Values estimated by a neural network for materials that may not exist

ML-r2SCAN+rVV10 run on cubic CdSe(110)/BaAu2P4(111) interface (remark: this method failed a lab check) finished: work of separation = 0.78 J/m²
ML-r2SCAN+rVV10 run on Sn(101)/NiCoO2(0001) (R-3m) interface (remark: this method failed a lab check) finished: work of separation = 2.46 J/m²